Estimated by a model fitted to DFT

estimated r²SCAN+rVV10 run on SrTa2O6 (100) with a WB2 (0001) overlayer (remark: this method failed a lab check: work of separation) finished: work of separation (WoS) = 1.7 J/m2
estimated r²SCAN+rVV10 run on Fe (110) with a TiRu (100) overlayer finished: work of separation (WoS) = 4.5 J/m2
estimated r²SCAN+rVV10 run on Mg3Sb2 (0001) with a Co2MnSi (110) overlayer (remark: this method failed a lab check: work of separation) finished: work of separation (WoS) = 1.7 J/m2
estimated r²SCAN+rVV10 run on NdZn (110) with a Cu3Au (110) overlayer finished: work of separation (WoS) = 2.8 J/m2
estimated r²SCAN+rVV10 run on Bi2O2Se (103) with an Ag (110) overlayer (remark: this method failed a lab check: work of separation) finished: work of separation (WoS) = 1 J/m2
estimated r²SCAN+rVV10 run on film of Nb (110) on Ta-terminated ε-TaN-type TaN (0001) (remark: this method has passed no lab check, and failed one on pairs that react) finished: interfacial cleavage energy = 5.4 J/m2
estimated r²SCAN+rVV10 run on Ba3In2O6 (001) with an AuSn4 (110) overlayer (remark: this method failed a lab check: work of separation) finished: work of separation (WoS) = 0.9 J/m2
estimated r²SCAN+rVV10 run on Pm-3n Mo3Si(110) on Fm-3m Pt(110) finished: work of separation (WoS) = 6.3 J/m2
estimated r²SCAN+rVV10 run on LaOF (001) with a Pd3Te2 (010) overlayer (remark: this method failed a lab check: work of separation) finished: work of separation (WoS) = 0.6 J/m2
estimated r²SCAN+rVV10 run on Pm-3m TbHg(111) on R-3m MoB2(10-14) finished: work of separation (WoS) = 2.8 J/m2
estimated r²SCAN+rVV10 run on Pnma GeS(100) on C2/m MgV2O6(001) finished: work of separation (WoS) = 0.3 J/m2
estimated r²SCAN+rVV10 run on Rh (110) with an YPd3 (110) overlayer finished: work of separation (WoS) = 3.7 J/m2
estimated r²SCAN+rVV10 run on Lu2O3 (110) with a V8N (100) overlayer (remark: this method failed a lab check: work of separation) finished: work of separation (WoS) = 2.1 J/m2
estimated r²SCAN+rVV10 run on Pm-3m LuPd(111) on P63/mmc NbSe2(0001) finished: work of separation (WoS) = 2.3 J/m2
estimated r²SCAN+rVV10 run on film of Cu3Au (111) on AlN (10−10) (remark: this method failed its lab check) finished: interfacial cleavage energy = 2 J/m2
estimated r²SCAN+rVV10 run on I4/mmm Ba2ZrS4(110) on I4/mmm Ba2ZnN2(110) finished: work of separation (WoS) = 0.8 J/m2